Neural-network predictions for known or invented materials (not simulated directly).

[ML-r²SCAN] IrPd7Sb8 (P-3m1): heat of formation = -0.38 eV/atom
[ML-HSE06+D3] BaGeP2 (I-42d): heat of formation = -0.68 eV/atom